Output of a DFT surrogate for possibly hypothetical materials:

Mn<sub>8</sub>NbEr<sub>2</sub>In [R3m] by ML-DFT (r2SCAN) → DOS at E<sub>F</sub> 0.7 per eV per atom
ZnRh2O8 [P-3m1] by ML-r²SCAN+rVV10 shifted to the HSE06 gap → ordinary refractive index at 589 nm 3.0
SrMg<sub>2</sub>Se<sub>3</sub> [Cc] by ML-hybrid DFT (HSE06) → electronic polarizability 21 Å³ per formula unit
CdSe/HgCdSe (Hg fraction 0.375) interface on a (110) In<sub>0.875</sub>Al<sub>0.125</sub>As substrate by ML-HSE06 with spin–orbit coupling → estimated band gap E<sub>g</sub> of the first layer 1.4 eV
Ga<sub>2</sub>Au<sub>4</sub>Dy<sub>3</sub> [C2/m] by ML-DFT (r2SCAN) → interband contribution to ε<sub>2</sub> at 1.25 eV 26
Pt<sub>3</sub>Ag<sub>3</sub>P<sub>2</sub>S<sub>8</sub> [P1] by ML-DFT (r2SCAN) → mean vibrational frequency 223 cm-1
BaInN [P3m1] by ML-r²SCAN+rVV10 → m<sub>h</sub>* (ab plane) 0.8 m_0
As<sub>2</sub>Ge<sub>3</sub> [Fdd2] by ML-r²SCAN+rVV10 → electron effective mass along c 0.3 m_0
NiZn<sub>2</sub>Ca<sub>5</sub>As<sub>2</sub>N<sub>4</sub> [Cmmm] by ML-DFT (r2SCAN) → 11 component of the elastic stiffness tensor in Voigt notation 162 GPa
GdPt12 [Fm-3m] by ML-DFT (r2SCAN) → interband contribution to ε<sub>2</sub> at 5 eV 6.2
Ti3Mn2GeO10 [P42mc] by ML-r²SCAN+U shifted to the HSE06 gap → refractive index at 589 nm 2.4
maricite-type VMgAgO<sub>4</sub>, F replacing O by ML-DD-RSH-CAM (remark: further charges may be stable) → donor ionization energy (+1/0) 1.8 eV